ML estimates for possibly hypothetical materials:

formula, functional, remark, volumetric mass density [g/cm³]
glassy Ge13S34Te53, ML-r²SCAN+rVV10, a learned potential made the glass, 4.55
melt-quenched amorphous Ag73Ga27, ML-r²SCAN+rVV10, a learned potential made the glass, 8.29